Surrogate-model predictions

Cr_{i} migration in germanium dioxide (GeO2) (space group P3121) (α-quartz, net charge 0) was studied in surrogate r²SCAN, where its migration barrier equals 1 eV. Within ML-HSE06, the nitrogen-strontium pair (N_{i}–Sr_{C}) in 4H-silicon carbide (space group P63mc) is found to have an association energy (neutral pair from neutral constituents, energy released on pairing) of 1.67 eV.